This document contains no calculations or measurements, only machine-learned estimates of what each named method would give. Some random noise has been added.

The best-site segregation energy for one vanadium atom in an interstitial position at the interface between IrGa and Si(111) (remark: an idealized interface), according to ML-r2SCAN, is -2.50 eV.
Q: What is the ML-HSE06 binding energy for the first-neighbour pair formed by an extra vanadium atom between lattice sites and the Ta-on-Si substitution in Si (remark: all defects neutral)? A: 1.73 eV.
Here the binding energy of the added interstitial for a vacancy with four Bi on neighbouring lattice sites in Si with B at an interstitial site attached (remark: all defects neutral) is given by ML-HSE06 as 2.0 eV.
When interstitial H held at the vacancy-centred P4V cluster in germanium is treated with ML-HSE06, the interstitial detachment energy (cost of moving the added interstitial far from the cluster, all species neutral) is 1.6 eV.
Turning to the Fe interstitial as a nearest neighbour of an interstitial Ti atom in Si (Fd-3m), the ML-HSE06 binding energy (separated minus paired, all defects neutral) amounts to 1.3 eV.
ML-r2SCAN | the ZrGe2/SiGe(001) heterointerface hosting S on a host lattice site (remark: an idealized interface) | segregation energy | -1.7 eV
The dopant segregation energy (positive if the dopant prefers the semiconductor interior to every interface site) for interstitial Fe at an interface site in the amorphous ErLaO3/Si(001) stack (remark: an idealized interface; a learned potential made the glass), according to ML-r2SCAN, is about -1.34 eV.
The short answer is that the ML-r2SCAN interfacial segregation energy (energy at the preferred interface site, taking the semiconductor interior as zero) for the Be_Si substitutional defect located at the Si(001)/amorphous ErLaO3 boundary (remark: an idealized interface; a learned potential made the glass) is -1.1 eV.
The value we adopt for the ML-r2SCAN+rVV10 separation energy per unit area (after relaxation, impurity kept on the side that minimizes the energy) of the Cr(110)/N-ended TaN(11-21) (ε-TaN structure) interface with 4.3e14 atoms/cm² of Al (remark: this method has passed no lab check, and failed one on pairs that react) is 2.8 J/m².
As for the Nb_i defect at an interface site in the CuZn/Ge(001) stack (remark: an idealized interface), the interface segregation energy (referenced to the dopant inside the semiconductor, negative if the best interface site attracts it) with ML-r2SCAN comes out at about -2.3 eV.
The ML-r2SCAN number for the interfacial segregation energy (energy at the preferred interface site, taking the semiconductor interior as zero) of one B atom in place of a host Ge atom at the boundary between Ge(001) and a film of NiGa (CsCl type) (remark: an idealized interface) is -0.7 eV.
For the F_As substitutional defect paired with a single As vacancy at nearest-neighbour distance in zinc-blende GaAs, the pair binding energy (energy of the isolated neutral defects minus that of the neutral pair) expected from ML-HSE06 is 2.2 eV.
The entry for a single La vacancy with C occupying one La site as its nearest neighbour in La2O3 (P-3m1) records the ML-HSE06 pair dissociation energy (energy needed to split the neutral pair into isolated neutral defects) as about 4.0 eV.
For the nearest-neighbour configuration of Cu substituting for Ge and Bi occupying one Ge site in rutile GeO2 (remark: all defects neutral), the pair binding energy at the ML-HSE06 level of theory is 2.9 eV.
When one Te atom in place of a host O atom in the first coordination shell of a vacant Ce site in fluorite CeO2 is treated with ML-HSE06, the neutral-pair binding energy (positive when the pair is more stable than its separate neutral parts) is 7.2 eV.
Evaluating the stepwise interstitial binding energy for the complex formed when interstitial W joins a vacant site bordered by four Be in substitutional positions in Si (Fd-3m) (remark: all defects neutral) with ML-HSE06 gives 2.6 eV.
